# Estimates from a network trained on simulations for known or invented materials (not first-principles results)

Na3Li3GeCl8 [No. 166] was studied in ML-r2SCAN+rVV10, where its m*h,∥c equals 4.8 m0.